Compound, Method, Remark, Hole barrier from the first layer into the second [eV]
InAs1−xPx (x = 0.5)/Si1−xGex (x = 0.1875) heterojunction on Si(001), ML-HSE06 + SOC, this method failed a lab check, 0.4
GaAs0.375Sb0.625/In0.0625Ga0.9375As0.6875Sb0.3125 on GaAs(001), ML-HSE06 + SOC, this method failed a lab check, 0.3
AlAs0.6875Sb0.3125/AlP on AlAs0.125P0.875(001), ML-HSE06 + SOC, this method failed a lab check, 1.3
InxAl1−xAs (x = 0.8125)/CdS heterojunction on InP(110), ML-HSE06 + SOC, this method failed a lab check, 1.4
GaSb/CdxMg1−xS (x = 0.3125) heterojunction on Zn0.4375Cd0.5625Se(001), ML-HSE06 + SOC, this method failed a lab check, 2.5
GaAs1−xSbx (x = 0.375)/Al0.625Ga0.375As0.6875P0.3125 heterojunction on In0.125Al0.875As(001), ML-HSE06 + SOC, this method failed a lab check, 0.9
In0.1875Al0.0625Ga0.75As/Zn0.1875Mg0.8125S on ZnS0.1875Se0.8125(110), ML-HSE06 + SOC, this method failed a lab check, 2.5
Si1−xGex (x = 0.875)/AlP1−xSbx (x = 0.1875) heterojunction on GaSb(001), ML-HSE06 + SOC, this method failed a lab check, 0.8
InxGa1−xN (x = 0.25)/InxAl1−xN (x = 0.25) heterojunction on GaN(10−10), ML-HSE06 + SOC, this method failed a lab check, 0.4
InxAl1−xAs (x = 0.5625)/AlP heterojunction on InP(001), ML-HSE06 + SOC, this method failed a lab check, 0.4
InAs/In0.3125Al0.6875As0.875Sb0.125 heterojunction on GaSb(001), ML-HSE06 + SOC, this method failed a lab check, 0.0
GaSb/In0.8125Al0.1875As0.125P0.875 heterojunction on InP(001), ML-HSE06 + SOC, this method failed a lab check, 1.3
In0.25Al0.375Ga0.375As/Zn0.25Cd0.1875Mg0.5625Se heterojunction on In0.75Ga0.25P(110), ML-HSE06 + SOC, this method failed a lab check, 1.2
GaN/Mg0.125Cd0.0625Zn0.8125O on GaN(0001), ML-HSE06 + SOC, this method failed a lab check, 0.0
GaSb/ZnxMg1−xSe (x = 0.5) heterojunction on InP(001), ML-HSE06 + SOC, this method failed a lab check, 2.1
AlxGa1−xN (x = 0.1875)/InxGa1−xN (x = 0.25) heterojunction on In0.14Al0.86N(10−10), ML-HSE06 + SOC, this method failed a lab check, -0.5
Hg0.3125Zn0.6875S0.1875Se0.8125/AlxGa1−xAs (x = 0.375) heterojunction on In0.4375Al0.5625P(110), ML-HSE06 + SOC, this method failed a lab check, -0.4
In0.9375Al0.0625As0.875Sb0.125/Zn0.5625Cd0.4375Se on ZnTe(001), ML-HSE06 + SOC, this method failed a lab check, 0.8
In0.875Ga0.125As/AlAs0.3125P0.6875 on InP(001), ML-HSE06 + SOC, this method failed a lab check, 0.6
CdxZn1−xO (x = 0.25)/AlxGa1−xN (x = 0.5625) heterojunction on Al0.1875Ga0.8125N(0001), ML-HSE06 + SOC, this method failed a lab check, 0.6
Al0.625Ga0.375As0.8125P0.1875/AlxGa1−xP (x = 0.25) heterojunction on GaAs(001), ML-HSE06 + SOC, this method failed a lab check, 0.0
Al0.8125Ga0.1875As0.75Sb0.25/AlAs heterojunction on AlSb(110), ML-HSE06 + SOC, this method failed a lab check, 0.3
In0.3125Ga0.6875As0.875P0.125/AlAs0.625P0.0625Sb0.3125 heterojunction on GaAs(001), ML-HSE06 + SOC, this method failed a lab check, 0.0
Al0.1875Ga0.8125As0.5625Sb0.4375/Si1−xGex (x = 0.90625) heterojunction on GaAs0.6875Sb0.3125(001), ML-HSE06 + SOC, this method failed a lab check, -0.3